compound  functional  remark  separation work [J m⁻²]
bilayer SnBr₂  ML-r2SCAN+rVV10  this method failed a lab check  0.208
bilayer NbOBr₂  ML-r2SCAN+rVV10  this method failed a lab check  0.226
bilayer NbMgSe₂  ML-r2SCAN+rVV10  this method failed a lab check  0.373
bilayer YAgTe2Se6  ML-r2SCAN+rVV10  this method failed a lab check  0.318
bilayer InOBr  ML-r2SCAN+rVV10  this method failed a lab check  0.214
bilayer VSe₂Br₂  ML-r2SCAN+rVV10  this method failed a lab check  0.229
bilayer NbFeTe3  ML-r2SCAN+rVV10  this method failed a lab check  0.336
bilayer Zr3NiS8  ML-r2SCAN+rVV10  this method failed a lab check  0.313
bilayer SiAs2  ML-r2SCAN+rVV10  this method failed a lab check  0.291
bilayer YI₃  ML-r2SCAN+rVV10  this method failed a lab check  0.171
bilayer Sb₃Se₄  ML-r2SCAN+rVV10  this method failed a lab check  0.335
bilayer YOCl  ML-r2SCAN+rVV10  this method failed a lab check  0.266
bilayer CrPSe₄  ML-r2SCAN+rVV10  this method failed a lab check  0.266
bilayer AgBiP₂Se₆  ML-r2SCAN+rVV10  this method failed a lab check  0.262
bilayer InSiSe₃  ML-r2SCAN+rVV10  this method failed a lab check  0.251
bilayer FeC₂N₂Se₂  ML-r2SCAN+rVV10  this method failed a lab check  0.226
bilayer V₂AgS₄  ML-r2SCAN+rVV10  this method failed a lab check  0.438
bilayer Sb₂PtS₆  ML-r2SCAN+rVV10  this method failed a lab check  0.296
bilayer YBiS3  ML-r2SCAN+rVV10  this method failed a lab check  0.278
bilayer RbNbCl₆  ML-r2SCAN+rVV10  this method failed a lab check  0.227
bilayer MoCaSO6  ML-r2SCAN+rVV10  this method failed a lab check  0.384
bilayer Cr₃Te₄  ML-r2SCAN+rVV10  this method failed a lab check  0.390
bilayer V3SeI7  ML-r2SCAN+rVV10  this method failed a lab check  0.234
bilayer SnSb₂Se₂S₂  ML-r2SCAN+rVV10  this method failed a lab check  0.310
bilayer CaCl₂  ML-r2SCAN+rVV10  this method failed a lab check  0.194
bilayer Cu2Br(OH)3  ML-r2SCAN+rVV10  this method failed a lab check  0.668
bilayer Hf₃Se₂  ML-r2SCAN+rVV10  this method failed a lab check  0.502
bilayer SnGe4Cl2H8O4  ML-r2SCAN+rVV10  this method failed a lab check  0.294
bilayer PdO₂  ML-r2SCAN+rVV10  this method failed a lab check  0.384
bilayer WSe  ML-r2SCAN+rVV10  this method failed a lab check  0.389
bilayer ZrTiSe₄  ML-r2SCAN+rVV10  this method failed a lab check  0.310
bilayer VI2  ML-r2SCAN+rVV10  this method failed a lab check  0.206